Estimated by a model fitted to DFT

| Crystal | Theory | W_sep [J/m^2] |
|---|---|---|
| Pnma GeS(001) on Fm-3m KBr(100) | surrogate r²SCAN+rVV10 | 0.2 |
| I4/mcm Zr2Ni(211) on I4/mmm In(101) | surrogate r²SCAN+rVV10 | 2.6 |
| NbSe2(0001)/V8N(110) interface | surrogate r²SCAN+rVV10 | 2.7 |
| Ta2Si(211)/TiB2(0001) interface | surrogate r²SCAN+rVV10 | 5.2 |
| R-3m Ba3P2O8(0001) on P-3m1 SrMg2Bi2(0001) | surrogate r²SCAN+rVV10 | 0.6 |
| LaCuO3(11-20)/Ti3SiC2(0001) interface | surrogate r²SCAN+rVV10 | 7.6 |
| CaIn2P2(0001)/wurtzite CuI(10-10) interface | surrogate r²SCAN+rVV10 | 0.8 |
| CoSn2(100)/ZrW2(111) interface | surrogate r²SCAN+rVV10 | 3.7 |